| Formula | Symmetry | Case | Theory | Remark | Result |
|---|---|---|---|---|---|
| InAlGeS (0 1 0) surface | I2₁2₁2₁, no. 24 | - | ML-r2SCAN | - | surface energy 0.64 J/m² |
| a-SiO₂/a-HfO₂ (oxide layer: 75% Dy + 25% Eu) | - | - | ML-r2SCAN | a learned potential made the glass; this method failed a lab check; the HfO2 is largely crystalline | threshold shift -0.406 V |
| Mn3SnO8 | R-3m | - | ML-r2SCAN+U | - | mean electron effective mass 1.53 electron masses |
| Na₅TcO₆ | C2/m, no. 12 | - | ML-r2SCAN, quasi-harmonic to first order | - | mean linear thermal expansion at 300 K by r2SCAN 23.4 10⁻⁶/K |
| Al₂O₃-MgO-SiO₂ glass (31.7 mol% MgO and 9.5 mol% SiO₂, balance Al₂O₃) | - | - | ML-r2SCAN+rVV10 | a learned potential made the glass | Young's modulus 141 GPa |
| Sc3Ge6SbS12 | P-1 | (10-1) surface | ML-r2SCAN+rVV10 | - | surface energy 0.39 J/m² |
| CrC₇O₅NaHF₂ | P-1, no. 2 | - | ML-r2SCAN+rVV10 | - | estimated band gap 3.06 eV |
| Nb₂O₅ (1 1 0) surface | Fm-3m, no. 225 | - | ML-r2SCAN | - | ionization potential 6.98 eV |
| LaB₃O₆ | C2/c, no. 15 | lanthanum-site magnesium | ML-HSE06 | further charges may be stable | transition level above valence band (0/-1) 0.87 eV |
| orthorhombic Hf₃AlN(001) on top of cubic YSb(100) | - | - | ML-r2SCAN+rVV10 | this method failed a lab check | work of separation 1.82 J/m² |
| Ti₆In₂N | P-1, no. 2 | - | ML-r2SCAN | - | shear modulus 58 GPa |
| Pd(001) on Al2SiO5(001) (andalusite structure) | - | - | ML-r2SCAN+rVV10 with HSE06 band edges | - | electron barrier 4.09 eV |
| Si₀.₄₈Hf₀.₂₃Ga₀.₁₆Mg₀.₁₃O₁.₃₅N₀.₃ glass | - | - | ML-r2SCAN with HSE06's shift | a learned potential made the glass; this method failed a lab check | estimated Tauc gap 4.78 eV |
| single-layer Bi₂Se₃/Mg(0001) | - | - | ML-r2SCAN+rVV10 with HSE06 band edges | this method failed a lab check | electron barrier -0.87 eV |
| Ga(010) on Hf-ended SrHfO3(101) (orthorhombic perovskite structure) | - | - | ML-r2SCAN+rVV10 | this method failed a lab check | work of separation 1.09 J/m² |
| InP(110) covered by GdSi | - | - | ML-r2SCAN | - | interface energy -0.51 J/m² |
| SrHgO₂ | R-3m, no. 166 | - | ML-r2SCAN+rVV10 | - | shear modulus 13.6 GPa |
| HfO₂-Y₂O₃-La₂O₃ glass (19.4 mol% Y₂O₃ and 9.7 mol% La₂O₃, balance HfO₂) | - | - | ML-r2SCAN with HSE06's shift | a learned potential made the glass; this method failed a lab check | estimated Tauc gap 5.49 eV |
| PtNi₇ (1 1 1) surface | Fm-3m, no. 225 | - | ML-RPBE | - | adsorption energy of CO by RPBE -1.50 eV |
| LaGdCuPbO₆ | Pc, no. 7 | - | ML-HSE06, on the structure from r2SCAN+U | - | electronic permittivity 4.96 |
| Lu₂O₃-doped SiO₂ glass (2.6 mol% Lu₂O₃) | - | - | ML-r2SCAN+rVV10 | a learned potential made the glass | density 2.47 g/cm³ |
| Hg₄ZnSe₅ | R3m, no. 160 | - | ML-r2SCAN+rVV10 | - | shear modulus 14.5 GPa |
| Mn₄V₉Zn₆Ga₃Fe | C2/m, no. 12 | - | ML-PBEsol | - | bulk modulus 173 GPa |
| Sr3GaSb3 | Pnma | - | ML-r2SCAN+rVV10 | without LO-TO splitting | highest zone-center phonon frequency 198 cm⁻¹ |
| ZrTi2O6 | P-31m | (10-10) surface | ML-r2SCAN | - | ionization potential 7.63 eV |
| Pd(111) on LaOCl(001) (matlockite structure) | - | - | ML-r2SCAN+rVV10 with HSE06 band edges | - | electron barrier 2.24 eV |
| Mg₈Ni₂Pd | C2/m, no. 12 | - | ML-r2SCAN | - | estimated band gap 0.00 eV |
| CuGaTeSe | Cc, no. 9 | - | ML-r2SCAN+rVV10, averaged at 300 K | - | mean hole mass 0.47 mₑ |
| LiLa4Ni6Sn6Ru9 | Pmmm | - | ML-r2SCAN | - | shear modulus 61 GPa |
| MgZrSb (0 0 1) surface | I4/mmm, no. 139 | - | ML-r2SCAN | - | work function 3.35 eV |
| C₁₃H₁₃NO₄ | C2, no. 5 | - | ML-r2SCAN | - | bulk modulus 12.8 GPa |
| Bi(0001)/ZnGa₂O₄(001) interface | - | - | ML-r2SCAN+rVV10 with HSE06 band edges | - | electron barrier 1.04 eV |